# Properties predicted by machine learning

With ML-r2SCAN, we obtain for HfInAuF6 in P21/c, no. 14 a heat of formation of -3.03 eV atom⁻¹.